Provenance: each value below was estimated by a machine-learned model emulating the named method, and none was calculated or measured. Some random noise has been added.

Density functional theory with ML-predicted r2SCAN+rVV10 puts the film-substrate work of separation (including relaxation, with the impurity remaining on the surface where it is more stable) for a film of Pt(111) on LiNbO₃(112̄0) with 12.2 Si atoms per square nanometre at the interface (remark: this method failed a lab check: a work of adhesion's change between two substrates) at about 0.6 J/m^2.
For the Zr interstitial added to a single Sb4V defect in diamond-cubic germanium, the interstitial trapping energy (energy before capture minus energy after, neutral charge states throughout) at the ML-predicted HSE06 level of theory is about 1.7 eV.
The ML-predicted r2SCAN+rVV10 interfacial work of separation for Bi(0001) bonded to OsB₂(110) with P impurities at 6.0e14 cm⁻² in between (remark: this method has passed no lab check, and failed one on pairs that react) is about 0.42 J/m^2.
Property: segregation energy per dopant atom; system: the K/Si(100) interface with Al at a site normally held by Si (remark: an idealized interface); ML-predicted r2SCAN value: -1.0 eV.
Note on a pair made of Te incorporated on the F sublattice and Ti in an interstitial position (Te$_\text{F}$–Ti$_\text{i}$) in fluorite CaF$_2$: E$_{bind}$ (positive means attraction) for neutral defects with ML-predicted HSE06 is about 5.4 eV.
This section concerns the Mo–S complex (Moᵢ–S_O) in tetragonal ZrSiO₄ (I4₁/amd), whose binding energy (positive if they attract) (between neutral defects) in ML-predicted HSE06 is about 0.4 eV.
The ML-predicted HSE06 pair binding energy (energy cost of separating the pair) for neutral pair from neutral constituents for the Sc–As complex (Scᵢ–As_Ge) in α-quartz germanium dioxide (No. 152) is 2.72 eV.
According to ML-predicted HSE06, the total binding energy (energy released on assembling the neutral cluster from isolated neutral defects) for the Se2N2V cluster in silicon equals about 10.70 eV.
